Estimated by a model fitted to DFT

estimated HSE06 run on rutile GeO2 in P42/mnm, nearest-neighbour configuration of an empty Ge lattice site and one Fe atom in an interstitial position (remark: shallow levels aren't counted) finished: transition level above valence band (+1/0) = 1.08 eV
surrogate hybrid DFT (HSE06) run on monoclinic hafnium oxide in P21/c, monoclinic, copper dopant on a hafnium site next to interstitial vanadium (remark: shallow levels aren't counted) finished: transition level above valence band (+1/0) = 2.22 eV
ML-estimated HSE06 run on c-In2O3, S on the O sublattice immediately neighbouring one S atom in place of a host O atom (remark: shallow levels aren't counted) finished: transition level above valence band (+2/0) = 1.95 eV
ML-predicted HSE06 run on molybdenite (MoS2) in P63/mmc, complex of Cl on the S site and interstitial O (remark: shallow levels aren't counted) finished: E(+1/0) − E_VBM = 0.92 eV
estimated HSE06 run on wurtzite GaN in P63mc, Sn on Ga's site next to interstitial F (remark: shallow levels aren't counted) finished: +2/0 thermodynamic level (from VBM) = 0.12 eV
ML-estimated HSE06 run on orthorhombic Si2N2O, empty Si lattice site in the first coordination shell of interstitial Co (remark: shallow levels aren't counted) finished: ε(0/-1) referenced to the valence band edge = 2.31 eV
surrogate HSE06 run on 4H-SiC, P on Si's site next to interstitial Li (remark: shallow levels aren't counted) finished: transition level for +2/0 relative to the VBM = 2.4 eV
estimated DFT-HSE06 run on α-Al2O3, F substituting for O paired with a vanadium interstitial defect (remark: shallow levels aren't counted) finished: transition level ε(4+/3+) measured from the VBM = 1.87 eV
ML-estimated HSE06 run on monoclinic ZrO2 in P21/c, F on O's site next to interstitial Fe (remark: shallow levels aren't counted) finished: +3/+2 thermodynamic level (from VBM) = 2.06 eV
ML-predicted HSE06 run on β-Si3N4, Y on Si's site next to a vacancy of N (remark: shallow levels aren't counted) finished: -1/-2 charge-state transition energy above the VBM = 3.9 eV
estimated HSE06 run on silicon, Na interstitial beside substitutional Ag on the Si sublattice (remark: shallow levels aren't counted) finished: transition level above valence band (0/-1) = 0.77 eV
surrogate HSE06 run on HfZrO4 in Pc, Cr_i interstitial beside a Lu atom occupying a Zr site, an ordered alloy (remark: shallow levels aren't counted) finished: position of the +3/+2 level above the VBM = 1.4 eV
ML-predicted HSE06 run on wurtzite ZnO in P63mc, F_O-Cu_i pair (remark: shallow levels aren't counted) finished: +3/+2 charge-state transition energy above the VBM = 0.36 eV
ML-HSE06 run on low quartz (SiO2), complex of an interstitial Fe atom and substitutional Ge on the Si site at nearest-neighbour separation (remark: shallow levels aren't counted) finished: +1/0 ionization level above the VBM = 4.03 eV
ML-predicted HSE06 run on zinc-blende InP, As substituting for In as a nearest neighbour of a single C atom replacing P (remark: shallow levels aren't counted) finished: 0/-1 level, VBM-referenced = 1.21 eV
ML-predicted HSE06 run on β-Ga2O3 in C2/m, first-neighbour pair formed by Sn on the Ga sublattice and one Mn atom in an interstitial position (remark: shallow levels aren't counted) finished: +2/+1 thermodynamic level (from VBM) = 3.15 eV
estimated HSE06 run on bulk 2H-WSe2, Na occupying one W site and a vacancy on the Se sublattice on neighbouring sites (remark: shallow levels aren't counted) finished: transition level above valence band (+1/0) = 0.02 eV
ML-predicted HSE06 run on litharge-type SnO, C on O's site next to Re on Sn's site (remark: shallow levels aren't counted) finished: +3/+2 thermodynamic level (from VBM) = 0.28 eV
ML-predicted HSE06 run on c-BN, complex of Ag occupying one B site and a single Ga atom replacing N at nearest-neighbour separation (remark: shallow levels aren't counted) finished: transition level for 0/-1 relative to the VBM = 2.76 eV
ML-predicted HSE06 run on rutile TiO2, complex of Ga replacing a Ti atom and P in place of one O atom (remark: shallow levels aren't counted) finished: position of the +4/-2 level above the VBM = 2.19 eV
ML-HSE06 run on cubic Y2O3, one Si atom in place of a host Y atom immediately neighbouring an extra Mn atom between lattice sites (remark: shallow levels aren't counted) finished: position of the -2/-3 level above the VBM = 5.6 eV
ML-estimated HSE06 run on wurtzite AlN, carbon atom occupying an aluminum site paired with a Ca_Al substitution (remark: shallow levels aren't counted) finished: 0/-1 level, VBM-referenced = 4.47 eV
surrogate HSE06 run on zircon, ZrSiO4, 1NN complex of a single Ge atom replacing Zr with the Al-on-Zr substitution (remark: shallow levels aren't counted) finished: transition level for -1/-3 relative to the VBM = 4.86 eV
ML-HSE06 run on diamond, Sc_C-Mn_i complex (remark: shallow levels aren't counted) finished: ε(+2/+1) referenced to the valence band edge = 0.6 eV